Machine-learning estimates, not calculations

* silicon, zinc on the silicon site next to an extra, interstitial chlorine atom: estimated HSE06 E_B (neutral) 2.12 eV
* theta-Al2O3 (C2/m), single Cl atom replacing O paired with F occupying one O site at nearest-neighbour distance: ML-estimated HSE06 binding energy at E_F = the valence band's top -0.28 eV
* h-BN (P63/mmc), vacancy on the B site beside Ca replacing a B atom: estimated HSE06 binding energy (positive if they attract) (Ca_B(-1) + v_B(-2) → Ca_B–v_B(-3)) 1 eV
* 2H-MoS2, complex of selenium substituting for sulfur and tin in place of one molybdenum atom: surrogate HSE06 binding energy associated with Se_S(0) + Sn_Mo(-1) → Se_S–Sn_Mo(-1) -0.03 eV
* Ge-I, Mg occupying one Ge site immediately neighbouring the Be interstitial: surrogate HSE06 binding energy, neutral complex from neutral partners 2.37 eV
* w-AlN, Ga_Al-Fe_i pair: ML-predicted HSE06 E_B (neutral) 0.11 eV
* SnO2 (P42/mnm), interstitial Pd [0], rutile: estimated r2SCAN kinetic barrier to long-range diffusion 0.35 eV
* β-Si3N4, gallium at a silicon site next to a vacant silicon site: ML-predicted HSE06 binding energy (positive if they attract) (between neutral defects) 0.87 eV
* wurtzite ZnO, Al on Zn's site next to Hf on Zn's site: estimated HSE06 binding energy with the Fermi level at the conduction band's bottom -0.87 eV
* beta-Ga2O3, single Zn atom replacing Ga as a nearest neighbour of the Mn interstitial: ML-estimated HSE06 stabilization energy of the pair in Zn_Ga(-1) + Mn_i(+2) → Zn_Ga–Mn_i(+1) 1.21 eV
* cubic diamond (C), Se at a C site next to interstitial F: ML-estimated HSE06 fixed-charge binding energy for Se_C(+2) + F_i(-1) → Se_C–F_i(+1) 2.52 eV
* WC-type TaN, Zn on the N site paired with a N vacancy: ML-estimated r2SCAN migration barrier 4.73 eV
* 4H-SiC, Te on C's site next to interstitial O: surrogate HSE06 (remark: shallow levels aren't counted) ε(+2/0) measured down from the conduction band edge 1.74 eV
* cubic GaAs, complex of interstitial chromium and interstitial copper: ML-estimated HSE06 fixed-charge binding energy (q = 0) 0.55 eV
* monoclinic ZrO2, O_Zr-Si_Zr complex: estimated HSE06 binding energy with pair and constituents neutral 0.9 eV
* B1 MgO, S_O-Cr_i complex: estimated HSE06 (remark: shallow levels aren't counted) E_C − ε(+1/0) 1.61 eV